Rough figures, taken from calculations and perturbed at random

| formula | symmetry | case | theory | remark | result |
|---|---|---|---|---|---|
| bixbyite Sc₂O₃ | - | Mg_Sc–Mg_Sc | approximate DFT-HSE06 | - | binding energy (positive if they attract) (Mg_Sc(0) + Mg_Sc(0) → Mg_Sc–Mg_Sc(0)) 1.04 eV |
| zinc blende SiGe | F4̄3m | B_Ge–P_Ge, ordered alloy phase | approximate DFT-HSE06 | - | binding energy (positive if they attract) (Fermi level at mid-gap) 0.23 eV |
| alpha-Al₂O₃ | - | Cl_O–V_O | approximate DFT-HSE06 | - | binding energy (positive if they attract) (Cl_O(+1) + v_O(-1) → Cl_O–v_O(0)) 1.89 eV |
| zinc blende GaAs | - | Mg_Ga–Si_Ga | approximate DFT-HSE06 | - | binding energy (positive if they attract) (Fermi level at the valence band's top) 0.35 eV |
| 2H-WS₂ | P6₃/mmc | C_S–V_W | approximate DFT-HSE06 | - | binding energy (positive if they attract) (C_S(-1) + v_W(-1) → C_S–v_W(-2)) 0.68 eV |
| c-Si | - | S_Si–Cᵢ | approximate DFT-HSE06 | S_Si–C_i can rearrange into a lower defect | binding energy (positive if they attract) (Fermi level at the valence band's top) 1.28 eV |
| Hf1 O4 Zr1 | Pc | C_O–La_Zr, ordered alloy phase | approximate DFT-HSE06 | the host may rearrange around C_O–La_Zr(+5); C_O–La_Zr(+5) may not be converged; the host may rearrange around C_O(+6); C_O(+6) may not be converged | binding energy (positive if they attract) (C_O(+6) + La_Zr(-1) → C_O–La_Zr(+5)) 1.83 eV |
| 4H-SiC | - | P_Si–Nᵢ | approximate DFT-HSE06 | N_i can rearrange into a lower defect | binding energy (positive if they attract) (P_Si(+1) + N_i(+1) → P_Si–N_i(+2)) -0.05 eV |
| BN | F-43m | Be on B's site next to C on N's site | approximate DFT-HSE06 | - | binding energy (positive if they attract) (Fermi level at the valence band's top) 1.65 eV |
| monoclinic HfO₂ | - | La_Hf–Nb_Hf | approximate DFT-HSE06 | the host may rearrange around La_Hf(+1) | binding energy (positive if they attract) (La_Hf(+1) + Nb_Hf(+1) → La_Hf–Nb_Hf(+2)) 0.55 eV |
| zinc blende InP | F4̄3m | Hᵢ–Hᵢ | approximate DFT-HSE06 | - | binding energy (positive if they attract) (H_i(-1) + H_i(+1) → H_i–H_i(0)) 2.3 eV |
| alpha-quartz SiO₂ | P3₂21 | V_O–V_O | approximate DFT-HSE06 | - | binding energy (positive if they attract) (v_O(0) + v_O(0) → v_O–v_O(0)) 0.21 eV |
| N2 O1 Si2 | Cmc2₁ | N_O–Hᵢ | approximate DFT-HSE06 | - | binding energy (positive if they attract) (Fermi level at the valence band's top) 0.33 eV |
| rhombohedral LaAlO₃ | - | Ca_La–Mg_Al | approximate DFT-HSE06 | - | binding energy (positive if they attract) (Fermi level at mid-gap) -0.42 eV |
| Ga1 In1 O4 Zn1 | P2/m | W_In–V_In, ordered alloy phase | approximate DFT-HSE06 | the host may rearrange around v_In(0) | binding energy (positive if they attract) (between neutral defects) 7.25 eV |
| zinc-blende ZnSe | F-43m | vacancy of Se next to a vacancy of Zn | approximate DFT-HSE06 | - | binding energy (positive if they attract) (Fermi level at the conduction band's bottom) 0.63 eV |
| cubic diamond (C) | - | B_C–B_C | approximate DFT-HSE06 | - | binding energy (positive if they attract) (B_C(-1) + B_C(-1) → B_C–B_C(-2)) -2.25 eV |
| beta-Ga₂O₃ | - | Ca_Ga–Hf_Ga | approximate DFT-HSE06 | - | binding energy (positive if they attract) (Ca_Ga(-1) + Hf_Ga(+1) → Ca_Ga–Hf_Ga(0)) 0.4 eV |
| antiferrodistortive SrTiO₃ | - | F_O–La_Sr | approximate DFT-HSE06 | sensitive to the host's soft mode; the perfect host can distort, which the reference lacks | binding energy (positive if they attract) (F_O(+1) + La_Sr(+1) → F_O–La_Sr(+2)) -0.02 eV |
| Te1 Zn1 | F4̄3m | N_Te–V_Te | approximate DFT-HSE06 | N_Te–v_Te can rearrange into a lower defect; v_Te can rearrange into a lower defect | binding energy (positive if they attract) (between neutral defects) 1.44 eV |
| HfSiO4 | I41/amd | F on O's site next to Y on Hf's site | approximate DFT-HSE06 | - | binding energy (positive if they attract) (F_O(+1) + Y_Hf(0) → F_O–Y_Hf(+1)) 0.52 eV |
| 2H-MoS₂ | - | V_S–Hᵢ | approximate DFT-HSE06 | - | binding energy (positive if they attract) (v_S(0) + H_i(+1) → v_S–H_i(+1)) 1.31 eV |
| alpha-GaN | - | B_Ga–Fe_Ga | approximate DFT-HSE06 | - | binding energy (positive if they attract) (B_Ga(+1) + Fe_Ga(0) → B_Ga–Fe_Ga(+1)) 0.56 eV |
| 2H-WSe₂ | - | Mo_W–P_Se | approximate DFT-HSE06 | - | binding energy (positive if they attract) (between neutral defects) -0.41 eV |